Machine-learning estimates, not calculations

[estimated r2SCAN+rVV10] Ti2GaC(0001) [P63/mmc] on a DyCl3(010) [Cmcm] substrate (remark: this method failed a lab check: work of separation): work of separation = 1.65 J/m^2
[estimated r2SCAN+rVV10] Rh(100) [Fm-3m] on a BN(110) [F-43m] substrate (remark: this method failed a lab check: work of separation): work of separation = 2.34 J/m^2
[estimated r2SCAN+rVV10] LaCd(111) [Pm-3m] on a GaAsO4(0001) [P3121] substrate (remark: this method failed a lab check: work of separation): work of separation = 3.31 J/m^2
[estimated r2SCAN+rVV10] Im-3m V(100) on Fm-3m BaO(100) (remark: this method failed a lab check: work of separation): work of separation = 1.11 J/m^2
[estimated r2SCAN+rVV10] PtF4(100) [Fdd2] on a LaOCl(001) [P4/nmm] substrate: work of separation = 1.03 J/m^2
[estimated r2SCAN+rVV10] Ni(111) on a Mg-terminated MgB2(0001) (aluminium diboride type) substrate (remark: this method has passed no lab check, and failed one on pairs that react): work of separation = 3.55 J/m^2
[estimated r2SCAN+rVV10] TiRu(100) [Pm-3m] on a RbSmSe2(0001) [R-3m] substrate (remark: this method failed a lab check: work of separation): work of separation = 0.56 J/m^2
[estimated r2SCAN+rVV10] Al(111) [Fm-3m] on a TaSe3(001) [P21/m] substrate: work of separation = 0.84 J/m^2
[estimated r2SCAN+rVV10] Nb(110) [Im-3m] on a ZnGa2O4(110) [Fd-3m] substrate (remark: this method failed a lab check: work of separation): work of separation = 3.05 J/m^2
[estimated r2SCAN+rVV10] Pm-3n Nb3Sn(111) on P4/mmm NbIr(100): work of separation = 5.13 J/m^2
[estimated r2SCAN+rVV10] NbSi2(0001) [P6222] on a HfTe5(010) [Cmcm] substrate: work of separation = 0.96 J/m^2
[estimated r2SCAN+rVV10] Li(110) on TiSi-ended Ti5Si3(10−11) (Mn5Si3 structure) (remark: this method has passed no lab check, and failed one on pairs that react): work of separation = 1.94 J/m^2
[estimated r2SCAN+rVV10] Pm-3m Ti3AlC(110) on P63/mmc Ti3Al(0001): work of separation = 3.99 J/m^2
[estimated r2SCAN+rVV10] Pb(100) [Fm-3m] on a Ni3Se2(10-11) [R32] substrate: work of separation = 0.87 J/m^2
[estimated r2SCAN+rVV10] LaS(100) [Fm-3m] on a Zr2Si(001) [I4/mcm] substrate: work of separation = 1.77 J/m^2
[estimated r2SCAN+rVV10] ZnO(0001)B [P63mc] on a MoTe2(0001) [P63/mmc] substrate: work of separation = 0.65 J/m^2
[estimated r2SCAN+rVV10] RbLaO2(0001) [R-3m] on a GaSe(0001) [P-6m2] substrate: work of separation = 0.22 J/m^2
[estimated r2SCAN+rVV10] Pm-3m ScPd3(110) on Fd-3m C(110) (remark: this method failed a lab check: work of separation): work of separation = 3.38 J/m^2
[estimated r2SCAN+rVV10] MoTe2(001) [P21/m] on a SnO2(101) [P42/mnm] substrate (remark: this method failed a lab check: work of separation): work of separation = 0.39 J/m^2
[estimated r2SCAN+rVV10] NiSi2(110) [Fm-3m] on a Bi4Si3O12(110) [I-43d] substrate (remark: this method failed a lab check: work of separation): work of separation = 0.81 J/m^2
[estimated r2SCAN+rVV10] Rb2Se(111) [Fm-3m] on a MgB9N(0001) [R-3m] substrate: work of separation = 0.77 J/m^2
[estimated r2SCAN+rVV10] Ni3S2(01-12) [R32] on an InGaP2(112) [P-4m2] [zincblende (110)] substrate (remark: this method failed a lab check: work of separation): work of separation = 1.83 J/m^2
[estimated r2SCAN+rVV10] PdCu3(110) [Pm-3m] on a BaZrO3(110) [Pm-3m] substrate (remark: this method failed a lab check: work of separation): work of separation = 1.27 J/m^2
[estimated r2SCAN+rVV10] P4/mmm FeNi(001) on F-43m GaN(110) (remark: this method failed a lab check: work of separation): work of separation = 2.79 J/m^2